A fitted model's guesses for real and hypothetical materials:

* Rh₃Hf (Pm, No. 6): ML-r2SCAN (remark: without LO-TO splitting) highest zone-center phonon frequency 229 cm-1